Properties predicted by machine learning for possibly hypothetical materials (not first-principles results).

ML-r2SCAN+rVV10 run on cadmium(0001) in contact with TiSi-terminated pentatitanium trisilicide (0001) (remark: this method failed a lab check) finished: work of interfacial separation per unit area = 1.77 J/m2
ML-r2SCAN+rVV10 run on thallium(0001) in contact with hafnium nitride (001) (remark: this method failed a lab check) finished: work of interfacial separation per unit area = 1.33 J/m2
ML-r2SCAN+rVV10 run on CuPd(110) in contact with barium fluoride (110) (remark: this method failed a lab check) finished: work of interfacial separation per unit area = 0.50 J/m2
ML-r2SCAN+rVV10 run on sodium(110) in contact with scandium phosphate (100) (remark: this method failed a lab check) finished: work of interfacial separation per unit area = 0.56 J/m2